Values estimated by a neural network for real and hypothetical materials (not simulated directly)

With ML-r2SCAN+rVV10, quasi-harmonic to first order, we obtain for ZnGaPS (space group P63) a mean linear thermal expansion at 300 K by r2SCAN of 6 10⁻⁶/K.
With ML-r2SCAN+rVV10, we obtain for the W (111)/monolayer Bi2Se3 contact a unrelaxed work of separation of 4.6 J/m².
Calculations on amorphous Ge18Si11Ga5Se51Te15 with ML-DFT-HSE06 (remark: a learned potential made the glass) yield an estimated gap without tail states of 2.0 eV.
Calculations on H_i in orthorhombic BaCu2Se2 with an ML model of the study of a defect (r2SCAN, against HSE06's band edges) (remark: further charges may be stable) yield a defect's formation energy in mid-gap, under the growth that favours it of 1.9 eV.